Surrogate-model predictions

With ML-estimated r2SCAN+rVV10, we obtain for P63/mcm Hf5Ge3(10-10) on Pnma YScO3(100) (remark: this method failed a lab check: work of separation) a work of separation per unit area of 2.49 J/m2.

Calculations on Pm-3m TiRu(100) on R-3m PdCoO2(0001) with ML-estimated r2SCAN+rVV10 yield a work of separation per unit area of 5.88 J/m2.